ML estimates for real and hypothetical materials (not calculations).

Calculations on the (101) surface of Fe7Ga12 [P-1] with ML-r2SCAN meta-GGA yield a surface energy of 1.31 J/m².
Calculations on hexagonal TiV₈Zn₃Ga₂C₄ (112̄0) [P6̄m2, No. 187] with ML-r2SCAN meta-GGA yield a surface energy of 2.21 J/m².
Calculations on monoclinic PtSi₁₅Nb₈P₈ (100) [C2, No. 5] with ML-r2SCAN meta-GGA yield a surface energy of 1.55 J/m².
With ML-r2SCAN meta-GGA, we obtain for rhombohedral KNa₂Ag₃P₂ (011̄2) [R3̄m, No. 166] a surface energy of 0.50 J/m².